TaCo2W3 [P4/mmm] by ML-r2SCAN meta-GGA => ε2^inter(1 eV) 43.5
YNiBPd6Au2N3 [P-42m] by ML-r2SCAN meta-GGA => ε2^inter(1 eV) 26.0
Sc3RuRh2 [Cmmm] by ML-r2SCAN meta-GGA => ε2^inter(1 eV) 28.7
LaNiPdSbGa [P4/nmm] by ML-r2SCAN meta-GGA => ε2^inter(1 eV) 26.2
MnFe2CuBi [P4/mmm] by ML-r2SCAN meta-GGA => ε2^inter(1 eV) 34.0
Al9SiPd21Pt2 [Fmmm] by ML-r2SCAN meta-GGA => ε2^inter(1 eV) 36.7
TaV4Nb3 [Pmmm] by ML-r2SCAN meta-GGA => ε2^inter(1 eV) 30.5
RhPtZn4 [C2/m] by ML-r2SCAN meta-GGA => ε2^inter(1 eV) 21.1
ScCo6Ge6 [P6/mmm] by ML-r2SCAN meta-GGA => ε2^inter(1 eV) 34.1
Sr2Ir2Zn3Ag [Cm] by ML-r2SCAN meta-GGA => ε2^inter(1 eV) 30.0
Hf4Rh3Ge [Pmmm] by ML-r2SCAN meta-GGA => ε2^inter(1 eV) 37.2
Pt2AgH2 [I4/mmm] by ML-r2SCAN meta-GGA => ε2^inter(1 eV) 15.6
Tb3Pd7Ni4 [C2/m] by ML-r2SCAN meta-GGA => ε2^inter(1 eV) 39.7
Ca2MnCu [Amm2] by ML-r2SCAN meta-GGA => ε2^inter(1 eV) 28.1
Y8Zn7NiPd2 [Pmc21] by ML-r2SCAN meta-GGA => ε2^inter(1 eV) 35.3
MgZr5 [P-62m] by ML-r2SCAN meta-GGA => ε2^inter(1 eV) 52.5
Ta2MoO7 [P21/c] by ML-r2SCAN meta-GGA => ε2^inter(1 eV) 5.18
AuPd4Si12 [Im-3] by ML-r2SCAN meta-GGA => ε2^inter(1 eV) 43.8
Ca5Rh3 [P-62m] by ML-r2SCAN meta-GGA => ε2^inter(1 eV) 29.0
ScZr2GaC [P4/mmm] by ML-r2SCAN meta-GGA => ε2^inter(1 eV) 4.87
V11Ti [Cmmm] by ML-r2SCAN meta-GGA => ε2^inter(1 eV) 22.8
Nb2PtTe7 [C2/m] by ML-r2SCAN meta-GGA => ε2^inter(1 eV) 15.7
Ba2Mg3Zn2 [C2/m] by ML-r2SCAN meta-GGA => ε2^inter(1 eV) 34.1
La5P4As [I4/mmm] by ML-r2SCAN+rVV10 => ε2^inter(1 eV) 9.3